Learned estimates of DFT results:

Calculations on Ba2SeBiSb (Cmc21) (at T = 300 K) with ML-r2SCAN+rVV10 yield an isotopically pure lattice thermal conductivity of 0.90 W/(m K).
Calculations on NaAlSe2 (I4/mcm) with ML-r2SCAN+rVV10 yield a mean lattice thermal conductivity with one isotope of each element at 300 K by the Boltzmann equation in r2SCAN of 1.70 W/(m K).
With ML-r²SCAN, we obtain for Sr2Ga4Si8SnO26 (R3m) a mean lattice thermal conductivity with one isotope of each element at 300 K by the Boltzmann equation in r2SCAN of 2.49 W/(m K).
With ML-r²SCAN, we obtain for LaCu3O6 (R-3) (at 300 K) an isotopically pure lattice thermal conductivity of 6.6 W/(m K).
Calculations on MgZnFe2Bi2O8 (P21/m) (at T = 300 K) with ML-r2SCAN+U yield an isotopically pure lattice thermal conductivity of 3.7 W/(m K).
Calculations on Sr7CaBe2S10 (Cmcm) (at 300 K) with ML-r2SCAN+rVV10 yield an isotopically pure lattice thermal conductivity of 2.85 W/(m K).
With ML-r²SCAN, we obtain for MgTcSi62 (R3m) (at T = 300 K) an isotopically pure lattice thermal conductivity of 23.4 W/(m K).
With ML-r2SCAN+rVV10, we obtain for BaSrZnP2 (Cmc21) (at 300 K) an isotopically pure lattice thermal conductivity of 2.03 W/(m K).
With ML-r²SCAN, we obtain for CaGa2TiN4 (P-1) (temperature: 300) a mean lattice thermal conductivity with one isotope of each element at 300 K by the Boltzmann equation in r2SCAN of 12.8 W/(m K).
With ML-r2SCAN+U, we obtain for KFePO4 (P21) (at T = 300 K) an isotopically pure lattice thermal conductivity of 1.07 W/(m K).
Calculations on Ac2Cu2O5 (P42/m) (at T = 300 K) with ML-r²SCAN yield an isotopically pure lattice thermal conductivity of 6.5 W/(m K).
With ML-r2SCAN+rVV10, we obtain for TlBiSe2 (R-3m) (at T = 300 K) an isotopically pure lattice thermal conductivity of 1.06 W/(m K).
Calculations on LiTa2GaPdO9 (P1) (at T = 300 K) with ML-r²SCAN yield an isotopically pure lattice thermal conductivity of 6.2 W/(m K).
Calculations on La3ScH4S4 (Cm) with ML-r²SCAN yield a mean lattice thermal conductivity with one isotope of each element at 300 K by the Boltzmann equation in r2SCAN of 6.5 W/(m K).
Calculations on LaOCl (P4/nmm) (at 300 K) with ML-r2SCAN+rVV10 yield an isotopically pure lattice thermal conductivity of 6.3 W/(m K).
With ML-r²SCAN, we obtain for CdAlON (Pca21) (at T = 300 K) an isotopically pure lattice thermal conductivity of 14.0 W/(m K).
With ML-r²SCAN, we obtain for Mg2ScAl2FeS12 (Pm) (at T = 300 K) an isotopically pure lattice thermal conductivity of 3.3 W/(m K).
Calculations on YF3 (R-3c) (at T = 300 K) with ML-r²SCAN yield an isotopically pure lattice thermal conductivity of 2.26 W/(m K).
With ML-r2SCAN+U, we obtain for K5Pu3O12 (P-62m) (at T = 300 K) an isotopically pure lattice thermal conductivity of 1.72 W/(m K).
With ML-r2SCAN+rVV10, we obtain for Cs3AlBi2O6 (P-3m1) a mean lattice thermal conductivity with one isotope of each element at 300 K by the Boltzmann equation in r2SCAN of 2.32 W/(m K).
Calculations on Na2SrV4O12 (P42/mcm) (at T = 300 K) with ML-r²SCAN yield an isotopically pure lattice thermal conductivity of 1.58 W/(m K).
With ML-r²SCAN, we obtain for MnHfS3 (Pnma) (at T = 300 K) an isotopically pure lattice thermal conductivity of 2.13 W/(m K).
With ML-r²SCAN, we obtain for MgHgZn2S4 (I-4) (temperature: 300) a mean lattice thermal conductivity with one isotope of each element at 300 K by the Boltzmann equation in r2SCAN of 3.4 W/(m K).
Calculations on MgScAl2As3S (Pm) (temperature: 300) with ML-r²SCAN yield a mean lattice thermal conductivity with one isotope of each element at 300 K by the Boltzmann equation in r2SCAN of 13.5 W/(m K).